1. rhombohedral Cr3 Li1 Mg1 O8 V1 [No. 160]: ML-r²SCAN+U volume 10.16 Å³/atom
2. orthorhombic Nb5 Pd6 Rh1 [No. 71]: ML-r²SCAN reflectance (550 nm) 61.7 %